Surrogate-model predictions for known or invented materials:

BeCdGa2Sb2Te2 (P2/c) | ML-r2SCAN | electronic permittivity by r2SCAN: 11.3
FeIn8Li2 (P4/mmm) | ML-r2SCAN | shear modulus: 19.5 GPa
Fe3Pt5Sc (P4/mmm), (115) surface | ML-r2SCAN | work function: 4.74 eV
SrCaRu2O6 (Im-3m) | ML-r2SCAN | estimated band gap: 0.00 eV
F8HgMgNa4 (P21) | ML-r²SCAN+rVV10 | mean electron effective mass: 0.79 m_e
BeP4Si2Zn (I-4), (1 0 0) surface plane | an ML model of the study of adsorption in HSE06 (starting from r²SCAN's structures) | adsorption energy of CO by HSE06: -0.87 eV
AgGa5In2 (P21/m) | ML-r2SCAN | estimated band gap: 0.00 eV
ordered Ge0.5Si0.5P (R3m) | ML-r2SCAN (remark: without LO-TO splitting) | highest zone-center phonon frequency: 512 cm-1
PtSeSO8 (P-4m2) | ML-r²SCAN and r²SCAN+rVV10 | static dielectric constant: 6.9
RbLa2CuSe3Te (Cmcm) | ML-HSE06 | estimated band gap: 1.89 eV
GdNaTe2 (R-3m) | ML-r²SCAN+rVV10 and PBEsol | static dielectric constant: 15.2
TlCd2F5 (Cmcm) | ML-r2SCAN | estimated band gap: 3.65 eV
β-Sc0.75Ga1.25O3/β-Al1.25Ga0.75O3 on β-In0.25Ga1.75O3(010) | an ML model of a dielectric-dependent hybrid + SOC (remark: this method failed a lab check) | hole barrier from the first layer into the second: 0.16 eV
BNi2RuSc (P63) | ML-r2SCAN | estimated band gap: 0.00 eV
Fe2O3Sc2Se2 (I4/mmm) | ML-HSE06 | estimated band gap: 2.43 eV
Zn2Sn2SbAs3 (C2), interstitial H | an ML model of the study of a defect (r²SCAN+rVV10, against HSE06's band edges) (remark: further charges may be stable) | defect's formation energy in mid-gap, under the growth that favours it: 1.52 eV